# Properties predicted by machine learning for known or invented materials (not calculations)

We ran ML-r²SCAN with HSE06 band edges on 4H-SiC(000-1) contacted by Ca₂In (remark: this method failed a lab check) and found that its n-type Schottky barrier height is 2.37 eV.
We ran ML-r²SCAN with HSE06 band edges on Ga₂AsP(110) contacted by Ni₂B (remark: this method failed a lab check) and found that its n-type Schottky barrier height is 1.00 eV.
When Ge(001) contacted by SnP₃ is calculated with ML-r²SCAN with HSE06 band edges (remark: this method failed a lab check), the n-type Schottky barrier height is 0.37 eV.
We ran ML-r²SCAN with HSE06 band edges on GaN(000-1) contacted by YCo₅ (remark: this method failed a lab check) and found that its n-type Schottky barrier height is 0.85 eV.
We ran ML-r²SCAN with HSE06 band edges on Si(110) contacted by ScNi, with interfacial O (remark: this method failed a lab check) and found that its n-type Schottky barrier height is 0.32 eV.
We ran ML-r²SCAN with HSE06 band edges on In₂AsP(110) contacted by TiCu₂Al (remark: this method failed a lab check) and found that its n-type Schottky barrier height is -0.21 eV.
When diamond(111) contacted by ScSi is calculated with ML-r²SCAN with HSE06 band edges (remark: this method failed a lab check), the n-type Schottky barrier height is 4.07 eV.
When CdTe(001) contacted by ErGa₂ is calculated with ML-r²SCAN with HSE06 band edges (remark: this method failed a lab check; 4f levels left out), the n-type Schottky barrier height is 0.29 eV.
We ran ML-r²SCAN with HSE06 band edges on CdSe(10-10) contacted by YRh₂ (remark: this method failed a lab check) and found that its n-type Schottky barrier height is -0.30 eV.
We ran ML-r²SCAN with HSE06 band edges on GaSb(110) contacted by YRh (remark: this method failed a lab check) and found that its n-type Schottky barrier height is 0.22 eV.
When AlN(000-1) contacted by PtSi is calculated with ML-r²SCAN with HSE06 band edges (remark: this method failed a lab check), the n-type Schottky barrier height is 2.26 eV.
We ran ML-r²SCAN with HSE06 band edges on SiGe(110) contacted by IrO₂ (remark: this method failed a lab check) and found that its n-type Schottky barrier height is 0.64 eV.